## tetragonal La2Pt5Ni5 [I4/m]
ML-r2SCAN meta-GGA results
estimated electronic band gap: 0.0 eV